Machine-learning estimates, not calculations

surrogate r2SCAN+rVV10 run on cubic NbC(100)/cubic LaH₂(110) junction finished: ideal work of separation = 1.41 J/m²
surrogate r2SCAN+rVV10 run on orthorhombic YGe₃(001)/α-Al(100) junction finished: ideal work of separation = 1.62 J/m²
surrogate r2SCAN+rVV10 run on P4/nmm TaMoN(001) on I4/m Ti4O5(001) finished: ideal work of separation = 1.52 J/m²
surrogate r2SCAN+rVV10 run on tetragonal CoSn₂(110)/trigonal SrGeTeO₆(112̄0) junction (remark: this method failed a lab check: work of separation) finished: ideal work of separation = 1.67 J/m²
surrogate r2SCAN+rVV10 run on cubic LaPb₃(111)/hexagonal CdS(101̄0) junction (remark: this method failed a lab check: work of separation) finished: ideal work of separation = 0.8 J/m²
surrogate r2SCAN+rVV10 run on Pmn21 Cu2ZnSiS4(010) on Fm-3m HfO2(111) finished: ideal work of separation = 0.71 J/m²
surrogate r2SCAN+rVV10 run on hexagonal Zn(0001)/tetragonal Nb₅Se₄(110) junction finished: ideal work of separation = 1.04 J/m²
surrogate r2SCAN+rVV10 run on bcc Na(100)/tetragonal TiGa₃(112) junction finished: ideal work of separation = 0.96 J/m²